Q: What does ML-r2SCAN give for the (211) surface plane of AgCo₂ in Fd3̄m?
A: The surface energy is 1.7 J/m2.